About these data: all values are estimated by a machine-learned model of the named method and are neither calculated nor measured. Some random noise has been added.

For the work of separation (relaxed separated slabs minus the joined interface, per unit area, with the impurity on its preferred side) of Ru(0001) in contact with rhombohedral perovskite-type LaAlO3(10-10) across an interface containing B impurities at 7.1e14 cm⁻² (remark: not checked against measurements), surrogate DFT (r2SCAN) yields 1.4 J m⁻².
For the molybdenum–aluminum complex (Mo_i–Al_i) in zinc-blende BN, the pair binding energy (isolated defects minus complex) for neutral pair from neutral constituents expected from surrogate hybrid DFT (HSE06) is 2.4 eV.
We consider an interstitial W atom at the plane of contact between Fe3Si and SiGe(110) (remark: an idealized interface), for which the surrogate DFT (r2SCAN) bulk-to-interface segregation energy is -3.88 eV.
As for the Os(0001)/B-type pentoxide-type Nb2O5(111) interface after the addition of Mn at 4.0 atoms per nm² (remark: not checked against measurements), the work of separation with surrogate DFT (r2SCAN) comes out at about 1.8 J m⁻².
Within surrogate hybrid DFT (HSE06), the interstitial trapping energy (energy before capture minus energy after, neutral charge states throughout) for Ge (germanium) containing interstitial Cr attached to a cluster of four Bi substituted next to a vacancy comes to 1.07 eV.
The predicted interfacial work of separation for the Co(0001)/ZrO2(001) (tetragonal zirconia type) junction incorporating 12.4 atoms/nm² of O (remark: not checked against measurements), using surrogate DFT (r2SCAN), is 0.00 J m⁻².
Method: surrogate hybrid DFT (HSE06); property: pair binding energy for neutral defects (energy cost of separating the pair); structure: Li on Ga's site next to Zr on Ga's site in zinc-blende GaP (F-43m); value: about 2.4 eV.
Density functional theory with surrogate r2SCAN+rVV10 puts the interfacial work of separation for the interface between Pt3Sn(111) and rhombohedral trifluoride-type AlF3(01-12) containing 2.1 atoms of C per square nanometre (remark: this method failed a lab check: a work of adhesion's change between two substrates) at 0.53 J m⁻².
Using surrogate hybrid DFT (HSE06), we find that the binding energy (positive if they attract) (between neutral defects) for Co(Ge)–Ni(Si) in zincblende Si0.5Ge0.5 (atomically ordered alloy) is about 0.3 eV.
The surrogate hybrid DFT (HSE06) value of the pair binding energy (positive = bound) for neutral pair from neutral constituents for the (Na_Ge + Na_Si) complex in zinc-blende Si₀.₅Ge₀.₅ (ordered alloy structure) is 2.3 eV.
The entry for Cr at an interstitial site at an interface site in the Lu/SiGe(110) stack (remark: an idealized interface) records the surrogate DFT (r2SCAN) dopant segregation energy (positive if the dopant prefers the semiconductor interior to every interface site) as -2.9 eV.
Our surrogate r2SCAN+rVV10 estimate of the interfacial work of separation for the TiAl(101)/Ti-terminated Mn5Si3-type Ti5Si3(10-11) interface with S at 4.9 atoms per nm² (remark: this method has passed no lab check, and failed one on pairs that react) is 1.7 J m⁻².
Surrogate DFT (r2SCAN) | interstitial S at the buried interface of Os (hcp)-covered Si(110) (remark: an idealized interface) | interface segregation energy (lowest-energy interface site minus semiconductor bulk site) | -1.9 eV
Using surrogate hybrid DFT (HSE06), we find that the binding energy (positive if they attract) (between neutral defects) for Ag on Si's site next to interstitial Pd in zinc-blende SiGe (F-43m, an ordered alloy) is 1.43 eV.
The surrogate DFT (r2SCAN) result for the work of separation (relaxed separated slabs minus the joined interface, per unit area, with the impurity on its preferred side) of a film of Ru(0001) on delafossite-type PdCoO2(01-12) with 4.4 Mg atoms per square nanometre at the interface (remark: not checked against measurements) is about 1.6 J m⁻².
Q: What is the surrogate DFT (r2SCAN) relaxed separation work for the Pd(001)/wolframite-type InTaO4(-111) interface after the addition of H at 8.4 atoms per nm² (remark: not checked against measurements)? A: about 0.5 J m⁻².
Modelling the Bi_Ge substitutional defect where Ru2Si meets Ge(111) (remark: an idealized interface) with surrogate DFT (r2SCAN), one finds that the segregation energy (final minus initial energy as the dopant leaves the semiconductor interior for the best interface site) is -1.60 eV.
